Learned estimates of DFT results (not simulated directly)

We ran ML-r2SCAN+rVV10 on the MgPd2Si(001) surface (#62) and found that its work function is 4.25 eV.

We ran ML-HSE06 on the (10-2) surface of FeTi2O2(PO4)2 (P21/c) (from the bulk band edges) and found that its ionization energy is 6.76 eV.

When BiVO4 (I41/amd) is calculated with ML-r2SCAN, quasi-harmonic to first order, the mean linear thermal expansion at 300 K by r2SCAN is 7.3 10⁻⁶/K.

When a film of MgB2 (10-11) on InGaAs2 (100) [zincblende (110)] is calculated with ML-r2SCAN+rVV10 with HSE06 band edges (remark: this method failed a lab check), the electron barrier is -0.01 eV.

When the Ba2TiSiP4(001) surface (#122) (from the bulk band edges) is calculated with ML-HSE06, the ionization energy is 4.43 eV.

When the Li2CaSnS4(110) surface (#121) is calculated with ML-r2SCAN, the ionization energy is 5.95 eV.

When the Zr6Mo3Re(001) surface (#11) is calculated with an ML model of the study of adsorption in HSE06+D4 (starting from r2SCAN's structures), the adsorption energy of O by HSE06+D4 is -2.92 eV.

We ran ML-r2SCAN with HSE06 band edges on a RhSi/GaN (0001) Schottky contact (remark: this method failed a lab check) and found that its electron barrier is 0.79 eV.